Learned estimates of DFT results (not first-principles results)

Crystal, Space group, Method, Remark, Highest optical phonon frequency at Γ [1/cm]
Nb3Ti2C, Immm, ML-r2SCAN, without LO-TO splitting, 608
GaS₃Sm, "Pnma, No. 62", ML-r2SCAN, without LO-TO splitting, 371
Al₂BeN₆SiW, "Pca2₁, No. 29", ML-r2SCAN, without LO-TO splitting, 1002
C₁₄H₁₄CoN₈O₂, "P2₁/c, No. 14", ML-r2SCAN, without LO-TO splitting, 3385
Cu₃P₂Se₈, "P3̄m1, No. 164", ML-r2SCAN+rVV10, without LO-TO splitting, 486
MnO₄SiSr, "P1, No. 1", ML-r2SCAN, without LO-TO splitting, 960
Mg8Si7PoF48, P-1, ML-r2SCAN, without LO-TO splitting, 817
GaAl2F9, P321, ML-r2SCAN, without LO-TO splitting, 705
In2Cr3O8, C2/m, ML-r2SCAN, without LO-TO splitting, 691
Ba₂Ca₂SrTe₅, "Fmmm, No. 69", ML-r2SCAN+rVV10, without LO-TO splitting, 187
C₂H₆KN₄O₄P, "Fdd2, No. 43", ML-HSEsol, without LO-TO splitting, 3657
F₆SiSr, "Fm3̄m, No. 225", ML-HSE06, without LO-TO splitting, 760